* R-3m KTbS2(0001) deposited on Pm-3m ThTe(110): ML-r2SCAN+rVV10 (remark: this method failed a lab check) work of separation (WoS) 0.31 J/m^2
* Pm-3m HoMg(110) deposited on I-42d CuGaSe2(110): ML-r2SCAN+rVV10 (remark: this method failed a lab check) work of separation (WoS) 2.22 J/m^2